Learned estimates of DFT results.

Calculations on the (310) surface plane of AlInSrSe$_4$ [#125] (from the bulk band edges) with ML-HSE06 yield an E$_{vac}$ − E$_{VBM}$ of 6.38 eV.
Calculations on the (001) surface of KSbBrF3 [P-1] (from the bulk band edges) with ML-HSE06 yield an E$_{vac}$ − E$_{VBM}$ of 7.17 eV.
With ML-r²SCAN, we obtain for the (10$\bar{1}$1) surface plane of CoRaIO$_6$ [#149] (from the bulk band edges) an E$_{vac}$ − E$_{VBM}$ of 6.02 eV.
With ML-HSE06, we obtain for the (110) surface of Mg4ZrH12C18N8 [P21212] (from the bulk band edges) an E$_{vac}$ − E$_{VBM}$ of 6.12 eV.
With ML-r²SCAN, we obtain for the (001) surface of Gd2NiPtO6 [C2/m] (from the bulk band edges) an E$_{vac}$ − E$_{VBM}$ of 4.55 eV.
With ML-r2SCAN+rVV10, we obtain for the (10$\bar{2}$) surface plane of Ag$_2$GeS$_3$ [#14] (from the bulk band edges) an E$_{vac}$ − E$_{VBM}$ of 5.80 eV.
With ML-HSE06, we obtain for the (10$\bar{1}$) surface plane of NbSrAsO$_6$ [#1] (from the bulk band edges) an E$_{vac}$ − E$_{VBM}$ of 8.34 eV.
With ML-r²SCAN, we obtain for the AgSiF6(01-12) surface [R-3] (from the bulk band edges) an E$_{vac}$ − E$_{VBM}$ of 9.35 eV.